Surrogate-model predictions

{"compound": "rhombohedral NaLuS₂(0001)/cubic BAs(111)B interface", "method": "estimated r²SCAN+rVV10", "ideal work of separation (W_sep) [J/m²]": 0.48}
{"compound": "tetragonal MoSi₂(001)/tetragonal Ta₂Si(211) interface", "method": "estimated r²SCAN+rVV10", "ideal work of separation (W_sep) [J/m²]": 3.71}
{"compound": "fcc Pd(111)/orthorhombic CaAg(001) interface", "method": "estimated r²SCAN+rVV10", "ideal work of separation (W_sep) [J/m²]": 3.07}
{"compound": "P63/mcm Hf5Si3(0001) on Fd-3m Ag2MoO4(111)", "method": "estimated r²SCAN+rVV10", "remark": "this method failed a lab check: work of separation", "ideal work of separation (W_sep) [J/m²]": 2.48}
{"compound": "Imma Zn2SnO4(010) [spinel (110)] on P42/mnm FeGa3(101)", "method": "estimated r²SCAN+rVV10", "ideal work of separation (W_sep) [J/m²]": 2.9}
{"compound": "Pm-3m CoAl(100) on P63/mmc Ti2InN(0001)", "method": "estimated r²SCAN+rVV10", "ideal work of separation (W_sep) [J/m²]": 5.7}
{"compound": "rhombohedral Bi(0001)/L10 NbIr(100) interface", "method": "estimated r²SCAN+rVV10", "ideal work of separation (W_sep) [J/m²]": 2.39}
{"compound": "D03 Fe₃Al(110)/tetragonal PtS(101) interface", "method": "estimated r²SCAN+rVV10", "remark": "this method failed a lab check: work of separation", "ideal work of separation (W_sep) [J/m²]": 2.84}
{"compound": "hexagonal Ti₂AlC(0001)/cubic YSb(100) interface", "method": "estimated r²SCAN+rVV10", "ideal work of separation (W_sep) [J/m²]": 2.5}
{"compound": "monoclinic CuAl(001)/face-centered cubic Ni(111) interface", "method": "estimated r²SCAN+rVV10", "ideal work of separation (W_sep) [J/m²]": 3.82}
{"compound": "fcc Co(110)/fcc Cu(111) interface", "method": "estimated r²SCAN+rVV10", "ideal work of separation (W_sep) [J/m²]": 3.3}
{"compound": "cubic Li₃Sb(100)/antiperovskite Na₃OCl(100) interface", "method": "estimated r²SCAN+rVV10", "ideal work of separation (W_sep) [J/m²]": 1.3}
{"compound": "R-3m Y2C(0001) on P63/mmc Tm(0001)", "method": "estimated r²SCAN+rVV10", "ideal work of separation (W_sep) [J/m²]": 2.21}
{"compound": "monoclinic Sr₂Ru₃O₁₀(100)/tetragonal BaO₂(110) interface", "method": "estimated r²SCAN+rVV10", "remark": "this method failed a lab check: work of separation", "ideal work of separation (W_sep) [J/m²]": 1.01}
{"compound": "half-Heusler NbFeSb(110)/tetragonal AgInS₂(101) interface", "method": "estimated r²SCAN+rVV10", "ideal work of separation (W_sep) [J/m²]": 1.75}
{"compound": "C15 LuIr₂(111)/hexagonal Ti(0001) interface", "method": "estimated r²SCAN+rVV10", "ideal work of separation (W_sep) [J/m²]": 6.16}
{"compound": "cubic Co₂MnGa(100)/α-Ta(100) interface", "method": "estimated r²SCAN+rVV10", "ideal work of separation (W_sep) [J/m²]": 4.99}
{"compound": "cubic ZrIr₃(111)/cubic Laves phase ZrW₂(111) interface", "method": "estimated r²SCAN+rVV10", "ideal work of separation (W_sep) [J/m²]": 5.83}
{"compound": "P6/mmm SrAg5(0001) on Pm-3m BaSnO3(100)", "method": "estimated r²SCAN+rVV10", "remark": "this method failed a lab check: work of separation", "ideal work of separation (W_sep) [J/m²]": 1.91}
{"compound": "D03 Fe₃Al(110)/tetragonal Mo₂B(001) interface", "method": "estimated r²SCAN+rVV10", "ideal work of separation (W_sep) [J/m²]": 4.79}
{"compound": "cubic TbHg(110)/monoclinic Ni₃Sn₄(001) interface", "method": "estimated r²SCAN+rVV10", "ideal work of separation (W_sep) [J/m²]": 2.13}
{"compound": "Pm-3m YPt3(110) on Cmcm TiSi2(001)", "method": "estimated r²SCAN+rVV10", "ideal work of separation (W_sep) [J/m²]": 4.32}
{"compound": "Pt(001) coating on WSi₂(101) (molybdenum disilicide type)", "method": "estimated r²SCAN+rVV10", "remark": "this method has passed no lab check, and failed one on pairs that react", "separation work [J/m²]": 4.76}
{"compound": "fcc Cu(110)/hexagonal AuSn(101̄0) interface", "method": "estimated r²SCAN+rVV10", "ideal work of separation (W_sep) [J/m²]": 2.23}